ML estimates for known or invented materials (not first-principles results)

Task: estimate the ML-HSE06 with spin–orbit coupling result for In0.9375Ga0.0625P0.4375Sb0.5625/Hg0.3125Cd0.6875Te on CdTe(110) (remark: this method failed a lab check).
Answer: valence band offset ΔEv (positive if lower in Hg₀.₃₁₂₅Cd₀.₆₈₇₅Te) 0.3 eV